Estimated by a model fitted to DFT

Q: What does estimated r2SCAN+rVV10 give for ZrSi2(001) (Cmcm)/FePt(001) (P4/mmm)?
A: The work of separation is 4.3 J/m².

Task: estimate the estimated r2SCAN+rVV10 result for Fm-3m Rh(100) on I4/mmm NbGa3(112).
Answer: work of separation 4.8 J/m²

Q: What does estimated r2SCAN+rVV10 give for LaPt2(110) (Fd-3m)/HfB2(10-11) (P6/mmm)?
A: The work of separation is 3.2 J/m².

Q: What does estimated r2SCAN+rVV10 give for Cr5B3(101) (I4/mcm)/CaCO3(10-14) (R-3c) (remark: this method failed a lab check: work of separation)?
A: The work of separation is 1.2 J/m².